Machine-learning estimates, not calculations

According to ML-HSE06, the F_i-Na_i pair in α-quartz SiO2 has a binding energy (Fermi level at the conduction band's bottom) of -0.08 eV.
At the ML-HSE06 level, substitutional P on the Al sublattice beside substitutional Fe on the Al sublattice in α-Al2O3 shows a binding energy for Fe_Al(-2) + P_Al(-2) → Fe_Al–P_Al(-4) of 0.11 eV.
At the surrogate HSE06 level, a nearest-neighbor pair of interstitial Na and an As atom occupying a N site in wurtzite AlN shows a pair binding energy at total charge +4 of -0.92 eV.
At the ML-HSE06 level, the Cl_C-Pt_Si complex in 4H-SiC shows a complex binding energy, Cl_C(0) + Pt_Si(-1) → Cl_C–Pt_Si(-1) of 3.59 eV.